Estimates from a network trained on simulations for known or invented materials:

When LiTlHAsO₃ in P1 is calculated with ML-HSE06 hybrid DFT, the estimated lowest direct energy gap with spin–orbit effects is 4.54 eV.

We ran ML-r2SCAN meta-GGA on SrLa2TiN4 in P-1 and found that its estimated lowest direct energy gap with spin–orbit effects is 1.78 eV.

When Ba₃Ca₂Lu₂Rh₂O₁₄ in I-43m is calculated with ML-GW (G₀W₀@r2SCAN), the estimated lowest direct energy gap with spin–orbit effects is 1.27 eV.

When BiIBr₄ in C2/c is calculated with ML-r2SCAN+rVV10, the estimated lowest direct energy gap with spin–orbit effects is 1.76 eV.

When Ra2SrSnSe4 in P2/m is calculated with ML-HSE06 hybrid DFT, the estimated lowest direct energy gap with spin–orbit effects is 2.34 eV.

When RbTlO₂ in R-3m is calculated with ML-r2SCAN meta-GGA, the estimated lowest direct energy gap with spin–orbit effects is 1.43 eV.

When Y6HfSiAg6S16 in R-3m is calculated with ML-HSE06 hybrid DFT, the estimated lowest direct energy gap with spin–orbit effects is 2.15 eV.

We ran ML-HSE06 hybrid DFT on KNaPtS₂ in Immm and found that its estimated lowest direct energy gap with spin–orbit effects is 2.79 eV.

When NaTlSe in C2/m is calculated with ML-r2SCAN+rVV10, the estimated lowest direct energy gap with spin–orbit effects is 1.49 eV.

We ran ML-r2SCAN+rVV10 on CdIn₂Br₄ in Pbam and found that its estimated lowest direct energy gap with spin–orbit effects is 2.12 eV.

When Rb₂Ca₂BiSb in P4mm is calculated with ML-HSE06 hybrid DFT, the estimated lowest direct energy gap with spin–orbit effects is 1.57 eV.

We ran ML-HSE06 hybrid DFT on Sc₄Zr₃O₁₂ in P-1 and found that its estimated lowest direct energy gap with spin–orbit effects is 5.87 eV.